1. Cs5SnP3 [P21/c], Si on P's site: ML-HSE06 (remark: further charges may be stable) transition level above valence band (0/-1) 0.95 eV
2. ordered Ga1.75Al0.25O3 [P-1, No. 2], substitutional Mo on the Ga site (MoGa): ML-r2SCAN with HSE06 band edges (remark: further charges may be stable) transition level above valence band (0/-1) 4.54 eV
3. AlTaO4 (aluminum tantalate) [C2/m, No. 12], substitutional Mn on the Ta site (MnTa): ML-HSE06 (remark: further charges may be stable) transition level above valence band (0/-1) 1.29 eV
4. CsCuBeS2 [Cmme], S vacancy: ML-HSE06 (remark: further charges may be stable) transition level above valence band (0/-1) 2.88 eV
5. La2MgGeO6 [R-3, No. 148], substitutional Cl on the O site (ClO): ML-DD-RSH-CAM (remark: further charges may be stable) transition level above valence band (0/-1) 6.31 eV
6. AgInO2 [R-3m], Ag vacancy: ML-r2SCAN with HSE06 band edges (remark: further charges may be stable) transition level above valence band (0/-1) 0.13 eV
7. CdMgTe2 [I-42d], Li on Cd's site: ML-r2SCAN+rVV10 with HSE06 band edges (remark: further charges may be stable) transition level above valence band (0/-1) 0.32 eV
8. Na6Ta3CrO9F6 [R3m, No. 160], O-on-F antisite defect (OF): ML-r2SCAN with HSE06 band edges (remark: further charges may be stable) transition level above valence band (0/-1) 1.34 eV
9. Cu2MgSiSe2S2 [Fmm2, No. 42], substitutional Al on the Si site (AlSi): ML-r2SCAN with HSE06 band edges (remark: further charges may be stable) transition level above valence band (0/-1) 0.14 eV
10. KCuPtS3 [P63/mcm], K vacancy: ML-r2SCAN+rVV10 with HSE06 band edges (remark: further charges may be stable) transition level above valence band (0/-1) 0.13 eV
11. BaCaHf7O16 [R3], Ti on Ca's site: ML-r2SCAN with HSE06 band edges (remark: further charges may be stable) transition level above valence band (0/-1) 4.98 eV
12. Li2CuVS4 [I-42m, No. 121], vacant S site (Va_S): ML-DD-RSH-CAM (remark: further charges may be stable) transition level above valence band (0/-1) 2.41 eV
13. YAl3(BO3)4 (YAB) [R32, No. 155], substitutional Mg on the Y site (MgY): ML-DD-RSH-CAM (remark: further charges may be stable) transition level above valence band (0/-1) 2.12 eV
14. MgCd4S5 [I-4m2], Cd on S's site: ML-HSE06 (remark: further charges may be stable) transition level above valence band (0/-1) 2.72 eV
15. MgAl2O4 [Cmcm], Mn on Mg's site: ML-HSE06 (remark: further charges may be stable) transition level above valence band (0/-1) 6.45 eV
16. Ag2AlGaO4 [P-3m1], Ag on Al's site: ML-HSE06 (remark: further charges may be stable) transition level above valence band (0/-1) 1.46 eV
17. CsNbB2O6 [Pmn21], Si on B's site: ML-HSE06 (remark: further charges may be stable) transition level above valence band (0/-1) 4.28 eV
18. CaMgTi2O6 [C2/c], Ti vacancy: ML-r2SCAN with HSE06 band edges (remark: further charges may be stable) transition level above valence band (0/-1) 2.41 eV
19. BaZrF6 [Cmme], Sr on Ba's site: ML-HSE06 (remark: further charges may be stable) transition level above valence band (0/-1) 7.81 eV
20. double perovskite Ba2InSbO6, substitutional C on the O site (CO): ML-DD-RSH-CAM (remark: further charges may be stable) transition level above valence band (0/-1) 3.76 eV
21. AgInGeTe4 [I-4, No. 82], substitutional Cr on the In site (CrIn): ML-r2SCAN+rVV10 with HSE06 band edges (remark: further charges may be stable) transition level above valence band (0/-1) 0.63 eV
22. Ag2In2Se3S [C2, No. 5], substitutional Rh on the S site (RhS): ML-HSE06 (remark: further charges may be stable) transition level above valence band (0/-1) 0.89 eV
23. AgCuCdSiSe4 [I-4, No. 82], substitutional Sb on the Se site (SbSe): ML-HSE06 (remark: further charges may be stable) transition level above valence band (0/-1) 0.92 eV
24. Sb2Te2Se [R-3m, No. 166], substitutional N on the Te site (NTe): ML-r2SCAN+rVV10 with HSE06 band edges (remark: further charges may be stable) transition level above valence band (0/-1) 0.00 eV
25. CuSbS3 [R-3, No. 148], substitutional N on the S site (NS): ML-r2SCAN+rVV10 with HSE06 band edges (remark: further charges may be stable) transition level above valence band (0/-1) 0.35 eV
26. AgC6F5 (pentafluorophenylsilver) [Cmcm, No. 63], substitutional O on the F site (OF): ML-r2SCAN+rVV10 with HSE06 band edges (remark: further charges may be stable) transition level above valence band (0/-1) 2.01 eV
27. SrH2Te2O8 [C2/c], Sr on Te's site: ML-HSE06 (remark: further charges may be stable) transition level above valence band (0/-1) 1.70 eV
28. CaSrZn2O2Se2 [P3m1, No. 156], vacant Se site (VSe): ML-DD-RSH-CAM (remark: further charges may be stable) transition level above valence band (0/-1) 3.75 eV
29. cuspidine-type Gd4Al2O9, Gd-on-Al antisite defect (GdAl): ML-HSE06 (remark: further charges may be stable) transition level above valence band (0/-1) 5.55 eV
30. ZnAlON [Pmc21, No. 26], substitutional Li on the Zn site (LiZn): ML-DD-RSH-CAM (remark: further charges may be stable) transition level above valence band (0/-1) 1.86 eV
31. ordered Ba0.8Sr0.2O [I4/m, No. 87], substitutional F on the O site (FO): ML-HSE06 (remark: further charges may be stable) transition level above valence band (0/-1) 3.96 eV
32. cubic diamond (carbon), N substitutional (NC): ML-r2SCAN (remark: further charges may be stable) transition level above valence band (0/-1) 4.50 eV